ML-r2SCAN+rVV10 with HSE06 band edges gives Si_S in SiS2 (P21/c) (in the growth that favours it most) (remark: further charges may be stable) a formation energy at the VBM for charge state +2 of 0.26 eV.

ML-r2SCAN with HSE06 band edges gives a vanadium antisite on the dysprosium site in scheelite DyVO4 (in the growth that favours it most) (remark: further charges may be stable) a formation energy at the VBM for charge state +2 of -2.04 eV.

ML-r2SCAN with HSE06 band edges predicts that V_Ni in Ni3WO6 (R-3) (in the growth that favours it most) (remark: further charges may be stable) has a formation energy at the VBM for charge state +2 of 1.10 eV.

ML-r2SCAN with HSE06 band edges predicts that S_O in YBO2S (Cmc21) (in the growth that favours it most) (remark: further charges may be stable) has a formation energy at the VBM for charge state +2 of 0.71 eV.